Surrogate-model predictions

ML-predicted HSE06 hybrid DFT run on diamond cubic silicon, Fe in an interstitial position adjacent to vanadium in an interstitial position (remark: shallow levels aren't counted) finished: (2+/+) double donor level above the valence band = 0.31 eV
estimated HSE06 run on beta-Ga2O3 in C2/m, F on O's site next to Na on Ga's site (remark: shallow levels aren't counted) finished: transition level above valence band (+2/+1) = 0.18 eV
estimated HSE06 run on o-HfO2 in Pca21, complex of substitutional In on the Hf site and Sn occupying one Hf site at nearest-neighbour separation (remark: shallow levels aren't counted) finished: ε(-1/-3) − E_V = 4.77 eV
ML-predicted HSE06 run on monoclinic ZrO2 in P21/c, nearest-neighbour configuration of a single Li interstitial and the O monovacancy (remark: shallow levels aren't counted) finished: transition level above valence band (+1/0) = 4.57 eV
ML-estimated HSE06 run on InGaZnO4 in P2/m, K_Zn-Si_Ga pair, an ordered alloy (remark: shallow levels aren't counted) finished: ε(+1/0) above the valence band maximum = 0.51 eV
ML-predicted HSE06 run on orthorhombic Si2N2O, complex of a single Sn atom replacing Si and a single N vacancy at nearest-neighbour separation (remark: shallow levels aren't counted) finished: transition level above valence band (-2/-3) = 5.87 eV
estimated HSE06 run on ZrSiO4 in I41/amd, nearest-neighbour configuration of the Fe interstitial and a vacancy on the O sublattice (remark: shallow levels aren't counted) finished: transition level above valence band (+5/+4) = 0.69 eV
estimated HSE06 run on MgO in Fm-3m, single Lu atom replacing Mg and one Sc atom in place of a host Mg atom on neighbouring sites (remark: shallow levels aren't counted) finished: transition level above valence band (+2/+1) = 5.61 eV